We used a machine-learned model to estimate what the named method would give for every value below; these are not calculations or measurements. Some random noise has been added.

In this work, the bulk-to-interface segregation energy for the CoSi2/Si(111) heterointerface hosting an interstitial Ni atom (remark: an idealized interface) at the ML-r2SCAN level is -1.3 eV.
For the pair stabilization energy (energy saved by combining two neutral defects into a neutral complex) for the nearest-neighbour pair of one O atom in place of a host Ge atom and the Cr-on-Ge substitution in Ge, the ML-HSE06 value is about 2.3 eV.
In the case of Fe2P-type Pd2Si(11-21) covered first with a sheet density of 1.0e15 Cl atoms per cm² and then with Sn(100) (remark: this method has passed no lab check, and failed one on pairs that react), the relaxed work of separation from ML-r2SCAN+rVV10 is 0.6 J/m2.
Question: For a layer of Ta(110) on a substrate of tetragonal zirconia-type ZrO2(001) with H impurities at 7.7e14 cm⁻² sandwiched between them (remark: this method failed a lab check: a work of adhesion's change between two substrates), what is the work of separation (relaxed separated slabs minus the joined interface, per unit area, with the impurity on its preferred side) in ML-r2SCAN+rVV10? Answer: 1.8 J/m².
Estimated total binding energy (neutral cluster relative to all its separate neutral parts, positive if bound) for a vacancy with three Sb and one N on neighbouring lattice sites in Ge (Fd-3m) (ML-HSE06): 6.5 eV.
Going by ML-HSE06, the association energy (energy released on pairing, with all species neutral) for a pair of adjacent defects in BAs comprising N at an interstitial site and Sc at an interstitial site should be 2.8 eV.
In this work, the complex binding energy (sum of the two neutral formation energies minus that of the neutral pair) for SiGe, ordered as zinc blende (the real alloy is random) containing In occupying one Ge site and Be substituting for Ge as nearest neighbours at the ML-HSE06 level is about 0.6 eV.
